Learned estimates of DFT results for possibly hypothetical materials (not simulated directly).

## Co<sub>2</sub>Ti<sub>9</sub>N<sub>2</sub>I<sub>5</sub> in P-4m2, V<sub>N</sub><sup>0</sup> defect, N-rich regime
ML-r2SCAN results
formation energy: 4.02 eV

## Sm<sub>2</sub>PdSn<sub>3</sub> in Fmmm, V<sub>Sm</sub><sup>0</sup> defect, Sm-rich regime
ML-r2SCAN+rVV10 results
formation energy: 3.22 eV